Estimates for ideal, clean interfaces

| Formula | Functional | Remark | Ideal work of separation (W_sep) [J/m^2] |
|---|---|---|---|
| fcc Pt(100) on a zircon-type CaCrO4(101) substrate | ML-estimated r2SCAN+rVV10 | this method failed a lab check: work of separation | 0.8 |
| R-3m PdCoO2(01-15) on R-3m Sr3V2O8(0001) | ML-estimated r2SCAN+rVV10 | this method failed a lab check: work of separation | 1 |